Learned estimates of DFT results for possibly hypothetical materials

With ML-DFT (r2SCAN), we obtain for Li2ThAs2 (space group P-3m1) (at a temperature of 300 K) a lattice thermal conductivity of 8.4 W m-1 K-1.